Values estimated by a neural network for known or invented materials (not calculations).

ML-r2SCAN gives Tm6Fe2Ge (space group Immm) a Drude plasma frequency of 1.55 eV. ML-r2SCAN predicts that Si8Ni9Ge4Rh12 (space group R3m) has a Drude plasma frequency of 3.21 eV. ML-r2SCAN predicts that Ba6Zn3Ni3Ir2Ru2 (space group P3m1) has a Drude plasma frequency of 2.13 eV. ML-r2SCAN predicts that FeW₂Ge₆ (space group Immm, orthorhombic) has a Drude plasma frequency of 2.36 eV. ML-r2SCAN gives SnMgSm (space group I4/mmm, tetragonal) a Drude plasma frequency of 2.86 eV. ML-r2SCAN gives Rh₃Sr₂As₅ (space group P4̄2₁c, tetragonal) a Drude plasma frequency of 2.78 eV. ML-r2SCAN predicts that CuLaCaGe₃ (space group Fmmm, orthorhombic) has a Drude plasma frequency of 2.99 eV. ML-r2SCAN gives YSc3Pd8Sb4 (space group R-3m) a Drude plasma frequency of 2.96 eV. ML-r2SCAN predicts that Hf₃Al₁₂Cu₂Si₃Au₄ (space group P4/nmm, tetragonal) has a Drude plasma frequency of 3.68 eV. ML-r2SCAN predicts that Ni₄MgLa₆Sr₂Ge₆ (space group R3m, rhombohedral) has a Drude plasma frequency of 1.69 eV. ML-r2SCAN predicts that AgPt₃ (space group P4/mmm, tetragonal) has a Drude plasma frequency of 6.73 eV. ML-r2SCAN gives Zr6MnCoPt (space group Pmmm) a Drude plasma frequency of 2.41 eV.